crystal & functional & grain-boundary segregation free energy ΔG$_{seg}$ [eV] \\
\hline
ruthenium containing dissolved technetium at 550 kelvin & ML-r²SCAN & -0.1 \\
palladium containing dissolved hydrogen at 500 kelvin & ML-r²SCAN & -0.1 \\
gold containing dissolved hafnium at 900 kelvin & ML-r²SCAN & -0.2 \\
Na in Al at 500 K & ML-r²SCAN & -0.8 \\
molybdenum containing dissolved manganese at 750 kelvin & ML-r²SCAN & -0.4 \\
ruthenium containing dissolved lead at 650 kelvin & ML-r²SCAN & -1.0 \\
aluminum containing dissolved indium at 850 kelvin & ML-r²SCAN & -0.5 \\
copper containing dissolved rhodium at 800 kelvin & ML-r²SCAN & -0.1 \\
nickel containing dissolved nitrogen at 700 kelvin & ML-r²SCAN & -0.8 \\
Sn in Mo at 750 K & ML-r²SCAN & -0.9 \\
Tl in Cu at 900 K & ML-r²SCAN & -0.7 \\
ruthenium containing dissolved barium at 450 kelvin & ML-r²SCAN & -1.9 \\
cobalt containing dissolved hydrogen at 600 kelvin & ML-r²SCAN & -0.2 \\
Ti in Rh at 700 K & ML-r²SCAN & -0.2 \\
platinum containing dissolved zirconium at 550 kelvin & ML-r²SCAN & -0.2 \\
copper containing dissolved antimony at 750 kelvin & ML-r²SCAN & -0.7 \\